Neural-network predictions (not calculations).

## Mn$_{2}$Cr$_{2}$FeCu (R3m), (11$\bar{2}$0) surface plane
ML-RPBE results
RPBE-calculated oxygen adsorption energy ΔE_O*: -1.38 eV

## MnZrF$_{6}$ (R$\bar{3}$)
ML-r²SCAN+U results
effective mass of a hole (m*$_{h}$): 17.8 m_e

## MgSnS$_{2}$ (Pmc2$_{1}$), neutral S vacancy defect, S-rich
ML-HSE06+D3 results
E$_{form}$: 2.99 eV

## In$_{0.125}$Al$_{0.5}$Ga$_{0.375}$As/GaAs$_{1-x}$P$_{x}$ (x = 0.0625) heterojunction grown on GaAs(001)
ML-HSE06 with spin–orbit coupling results
remark: this method failed a lab check
conduction band step from In$_{0.125}$Al$_{0.5}$Ga$_{0.375}$As to GaAs$_{0.9375}$P$_{0.0625}$: -0.27 eV

## Al2Mo4O9 (C2/m), (100) surface
ML-RPBE results
RPBE-calculated nitrogen adsorption energy ΔE_N*: 0.58 eV

## lanthanum chromite (110)/copper gallium diselenide (101) heterointerface
ML-r²SCAN+rVV10 with HSE06 band edges results
valence band step from CuGaSe$_{2}$ to LaCrO$_{3}$: -1.59 eV

## ScRu$_{3}$B$_{2}$ (P6/mmm)
ML-r²SCAN, quasi-harmonic to first order results
mean linear thermal expansion coefficient at 300 K from r2SCAN: 8.0 ppm/K

## Y$_{x}$Bi$_{1-x}$GaO$_{3}$ (x = 0.5)/CaSn$_{x}$Ge$_{1-x}$O$_{3}$ (x = 0.5) heterojunction grown on CaZrO$_{3}$(001)
an ML model of a dielectric-dependent hybrid with spin–orbit coupling results
remark: this method failed a lab check
valence band step from CaSn$_{0.5}$Ge$_{0.5}$O$_{3}$ to Y$_{0.5}$Bi$_{0.5}$GaO$_{3}$: 1.38 eV

## BaMgSiO$_{4}$ (P6$_{3}$), (11$\bar{2}$0) surface plane, from the bulk band edges
ML-HSE06 results
ionization potential: 7.21 eV

## film of cobalt monosilicide (110) on K$_{2}$Pt(110)
ML-r²SCAN+rVV10 results
remark: this method failed a lab check
interfacial work of separation: 1.69 J/m^2

## a-HfSiO$_{4}$/Ti$_{3}$Ba interface
ML-r2SCAN results
remark: a learned potential made the glass
unrelaxed work of separation: 2.25 J/m^2

## β-Ga$_{2}$O$_{3}$/β-(Al$_{x}$Ga$_{1-x}$)$_{2}$O$_{3}$ (x = 0.75) heterojunction grown on β-Ga$_{2}$O$_{3}$(010)
an ML model of a dielectric-dependent hybrid with spin–orbit coupling results
remark: this method failed a lab check
valence band step from β-Al$_{1.5}$Ga$_{0.5}$O$_{3}$ to β-Ga$_{2}$O$_{3}$: 0.13 eV